Estimates, from a fitted model

# ML-estimated thermal conductivity k [W m⁻¹ K⁻¹]; ML-estimated volume per atom [Å³/atom]
potassium lanthanum chloride (KLaCl4) [No. 88]: 1.36 28.7
potassium indium nitride (K3InN2): 2.85 22.0
Cs3Ga3Bi2Br15Cl3: 0.317 35.4
copper cobalt tin sulfide (CuCo0.17Sn1.83S4): 1.31 20.8
Rb2Ge3ZnS8: 1.03 25.9
Cs2GeS3: 0.79 33.8
Y6FeBi2 intermetallic: 1.42 27.8
Na0.6Li1.4ZrGeO5: 2.70 12.00